Estimates for ideal, clean interfaces

surrogate r2SCAN+rVV10 gives a VB(010) [Cmcm]/PaN(100) [Fm-3m] stack a work of separation of 2.97 J m⁻². surrogate r2SCAN+rVV10 gives Al-terminated Nb2AlC(0001) with a Ca(001) overlayer (remark: this method has passed no lab check, and failed one on pairs that react) a work of separation of 1.77 J m⁻². surrogate r2SCAN+rVV10 gives a Ti3AlN(111) [Pm-3m]/CoSi2(111) [Fm-3m] stack a work of separation of 3.86 J m⁻². surrogate r2SCAN+rVV10 predicts that a FeP2(010) [Pnnm]/BaCu2Se2(001) [Pnma] stack has a work of separation of 1.44 J m⁻². surrogate r2SCAN+rVV10 gives a FeNi3(110) [Pm-3m]/W(110) [Pm-3n] stack a work of separation of 5.04 J m⁻². surrogate r2SCAN+rVV10 predicts that a CaMg2Sb2(0001) [P-3m1]/Ge4As2Te7(0001) [R-3m] stack has a work of separation of 0.45 J m⁻². surrogate r2SCAN+rVV10 gives P-3m1 SnS2(0001) on P-3m1 Mg3Nb6O11(10-10) a work of separation of 1.15 J m⁻². surrogate r2SCAN+rVV10 gives a HoRh(110) [Pm-3m]/La2Pd2O5(100) [P42/m] stack (remark: this method failed a lab check: work of separation) a work of separation of 2.33 J m⁻². surrogate r2SCAN+rVV10 gives a CdF2(111) [Fm-3m]/K2MgH4(001) [I4/mmm] stack a work of separation of 0.5 J m⁻². surrogate r2SCAN+rVV10 gives Pm-3m AuZn(110) on P6222 NbGe2(0001) a work of separation of 2.14 J m⁻². surrogate r2SCAN+rVV10 predicts that a W(110) [Im-3m]/Rb2P3(001) [Fmmm] stack (remark: this method failed a lab check: work of separation) has a work of separation of 0.48 J m⁻². surrogate r2SCAN+rVV10 gives a Ba2OTe(001) [P4/nmm]/AgScO2(01-12) [R-3m] stack a work of separation of 0.5 J m⁻². surrogate r2SCAN+rVV10 gives a Ca3PN(100) [Pm-3m]/Ge(100) [Fd-3m] stack a work of separation of 1.87 J m⁻². surrogate r2SCAN+rVV10 gives Pnma Ni2Si(001) on Fm-3m DyH2(111) a work of separation of 2.56 J m⁻². surrogate r2SCAN+rVV10 predicts that a SrMg2Sb2(0001) [P-3m1]/NaH(100) [Fm-3m] stack has a work of separation of 0.56 J m⁻². surrogate r2SCAN+rVV10 predicts that a TiO2(110) [P42/mnm]/CdCN2(01-12) [R-3m] stack has a work of separation of 0.66 J m⁻².